Estimates, from a fitted model

Columns: ML-estimated band gap [eV]; ML-estimated Debye temperature [kelvin]
B2S2O7 | 7.15 420
TlYSe2 (space group P-3m1) | 1.55 190
AgHgSb2S6 | 1.62 180
Yb2CuBr13 | 1.73 110
SrCoOF (space group P4/nmm) | 1.57 330
Li3In0.2Ga0.8P2 | 2.11 470
NdEuCu0.99Ag0.01S3 | 1.80 270
GeBi0.2Te0.8Se3 | 1.30 180